Predictions of a model fitted to DFT for materials that may not exist:

formula & symmetry & case & method & surface energy [J/m2] \\
\hline
hexagonal Fe$_{10}$Sn$_3$Rh$_{12}$Au$_2$ & P$\bar{6}$m2 & (10$\bar{1}$5) face & ML-r2SCAN & 1.8 \\